Compound	Symmetry	Method	Remark	R2SCAN gap with the coupling [eV]
NaGdP4O12	P21/c	ML-r2SCAN+SOC	-	4.96
Tm2MgZnAg2As4	I212121	ML-r2SCAN+SOC	4f levels left out	0.39
Sr6Cr3Ag3Se6O25	Pnma	ML-r2SCAN+SOC	-	2.07
AuAlF6	C2/m	ML-r2SCAN+SOC	-	2.05
MgIn7P9	C2221	ML-r2SCAN+SOC	-	0.94
Cs9MgIn7Sn3Cl27	P1	ML-r2SCAN+SOC	-	0.85
Bi3InSn2Se8	C2/m	ML-r2SCAN+SOC	-	0.11
Ca4Sb2SiSe11	Cmc21	ML-r2SCAN+SOC	-	1.33
CaSc2O4	P4122	ML-r2SCAN+SOC	-	4.47
Ac3InSb4F24	I-4m2	ML-r2SCAN+SOC	-	4.99
La3O3(AsO4)	C2/m	ML-r2SCAN+SOC	-	4.11
Mg2Mo3O8	C2/c	ML-r2SCAN+SOC	-	1.26
V2OU4Cl10	P-1	ML-r2SCAN+SOC	-	0.71
AgRhS2	P21	ML-r2SCAN+SOC	-	0.49
BaAg2GeSeS3	P1	ML-r2SCAN+SOC	-	0.83
TaSc(SeO3)2	Pnma	ML-r2SCAN+SOC	-	2.53
TaOF3	Cmcm	ML-r2SCAN+SOC	-	3.65
Zr3O3N2	Cm	ML-r2SCAN+SOC	-	3.28
YBiMg2O6	R3	ML-r2SCAN+SOC	-	2.41
Al4Ga2As3P3	P-4m2	ML-r2SCAN+SOC	-	1.54
GaTeI	Pmn21	ML-r2SCAN+SOC	-	1.67
SiBr2F10	P21/c	ML-r2SCAN+SOC	-	3.61
C11H12Cl3NTe3	P-1	ML-r2SCAN+SOC	-	1.32
KGaTi2O6	C2/c	ML-r2SCAN+SOC	-	4.09
Ge8O7S	P-1	ML-r2SCAN+SOC	-	1.97
TeO2Cl2	P4/mmm	ML-r2SCAN+SOC	-	1.11
Pt2SeS3	C2/m	ML-r2SCAN+SOC	-	1.03
CdSb2Te4	C2/m	ML-r2SCAN+SOC	-	0.28
Cs4ThW4O16	I41/a	ML-r2SCAN+SOC	-	5.00
PbYTlCl6	P-31c	ML-r2SCAN+SOC	-	3.67
HfSe3	Cmcm	ML-r2SCAN+SOC	-	0.36
Li2CdPbBr6	R3	ML-r2SCAN+SOC	-	3.11